compound	method	electron barrier [eV]
Al(111) on KTaO3(110) (cubic perovskite type)	ML-r2SCAN+rVV10 with HSE06 band edges	-0.6
Zr(0001) on ZrO2(101) (tetragonal zirconia structure)	ML-r2SCAN+rVV10 with HSE06 band edges	1.1